formula & space group & system & theory & remark & result \\
\hline
amorphous Al2O3-SiO2-Ta2O5 (molar ratio 50.8:33.3:15.8) & - & - & an ML model of a learned potential & - & density 3.86 g/cm³ \\
RbYTe3 & P21/c & rubidium vacancy & ML-r2SCAN+rVV10 with HSE06 band edges & further charges may be stable & transition level above valence band (0/-1) 0.10 eV \\
junction between Hg0.125Mg0.875Se0.0625Te0.9375 and CdMgTe (Cd content 56.25%), (001) orientation, at the in-plane lattice constant of Hg0.625Zn0.375Te & - & - & ML-HSE06+SOC & this method failed a lab check & electron barrier from the first layer into the second -0.12 eV \\
potassium tellurate & Fddd & - & ML-r2SCAN and r2SCAN+rVV10 & - & electronic permittivity 2.47 \\
Ra3Ti2O7 & I4/mmm & (110) surface plane, from the bulk band edges & ML-r²SCAN & - & ionization energy 5.32 eV \\
amorphous B48Si47Hf5 oxide & - & - & ML-r2SCAN+rVV10 & a learned potential made the glass & density 2.35 g/cm³ \\
MnTeF6 & Pnn2 & - & ML-r2SCAN+rVV10 & - & shear modulus 16.9 GPa \\
Li2V4O11 & C2/m & - & ML-r2SCAN+U and HSE06 & - & electronic permittivity 4.69 \\
potassium azide & P4/mmm & - & ML-r2SCANh & without LO-TO splitting & top optical phonon 2214 cm-1 \\
Zr4Ni3Ga16 & P4/mmm & - & ML-r²SCAN & - & energy of formation -0.44 eV/atom \\
Fe7Mo3O18 & P42/mcm & - & ML-r²SCAN & without LO-TO splitting & top optical phonon 845 cm-1 \\
RhAsSe & Pca21 & - & ML-r²SCAN & without LO-TO splitting & top optical phonon 285 cm-1 \\
Pt3Sn(111) on V-ended V2AlC(0001) (211 MAX structure) & - & - & ML-r2SCAN+rVV10 & this method failed a lab check & work of separation 4.97 J/m² \\
Nb2Ag9S17 & Amm2 & - & ML-HSE06 & - & estimated band gap 0.00 eV \\
MnScAlSe4 & P3m1 & - & ML-r2SCAN+rVV10 & - & shear modulus 20.4 GPa \\
lithium strontium germanate & P3121 & - & ML-r²SCAN & - & mean electron mass 0.47 m_e \\